Approximate values from a learned model for real and hypothetical materials (not calculations)

[ML-r²SCAN+rVV10] TiAlN2(001) [rock salt (100)] deposited on MgGeAs2(100): interface dipole = -2.75 eV